{"compound": "NbCo5SiMo3C3", "space_group": "C2/m", "method": "ML-r2SCAN", "states at Fermi level [per eV per atom]": 0.513}
{"compound": "Ba4PdNi", "space_group": "No. 123", "method": "ML-r2SCAN", "states at Fermi level [per eV per atom]": 0.366}
{"compound": "Sr5Si2Sb", "space_group": "No. 140", "method": "ML-r2SCAN", "states at Fermi level [per eV per atom]": 0.0376}
{"compound": "Sr2LaCu4Ti4", "space_group": "No. 129", "method": "ML-r2SCAN", "states at Fermi level [per eV per atom]": 0.76}